Estimates, from a fitted model

For each compound: ML-estimated optical dielectric constant; ML-estimated hardness [GPa]; ML-estimated Debye temperature [K]; ML-estimated dielectric constant
Ga0.92In0.08LaO4Sr | 4.00 6.6 430 21.6
Fe2.397O0.8S3.2Zn0.588 | 9.5 3.21 332 14.1
barium scandium iron selenide (Ba3Sc2Fe7Se13) | 8.2 2.22 223 17.7
Tl3GeBr7 | 4.61 0.57 114 16.8
CeGaTeCl4 | 3.76 1.63 186 8.5
zirconium bromide (ZrBr4) | 3.77 0.73 127 6.0
BeSe0.85Te0.15 | 5.8 4.63 419 7.6
SI4 | 7.2 0.57 101 7.4